ML-r2SCAN+U predicts that the zinc nickel gallium oxide ZnNiGaO4 in C2/c, #15 has a hole mass of 1.85 m_e.

ML-DFT (r2SCAN) gives MgAl4Fe2BiIr in P2_13, #198 a hole mass of 1.84 m_e.

ML-DFT (r2SCAN) predicts that Na2Sc2B2P4S16(SH)2 in P2_1/c, #14 has a hole mass of 3.6 m_e.

ML-r2SCAN+U+rVV10 gives the europium fluoride EuF3 in C2/m, #12 a hole mass of 12.6 m_e.

ML-r2SCAN+rVV10 predicts that Rb2(OH)Cl in P2_1/m, #11 has a hole mass of 13.6 m_e.

ML-r2SCAN+rVV10 gives CdAg2SiSe3S in Cm, #8 a hole mass of 0.83 m_e.

ML-r2SCAN+rVV10 predicts that ordered Cd0.375Zn0.625Br2 in P2_1/m, #11 has a hole mass of 3.8 m_e.

ML-DFT (r2SCAN) gives the potassium rubidium titanium oxide KRbTi4O9 in P-3m1, #164 a hole mass of 5.4 m_e.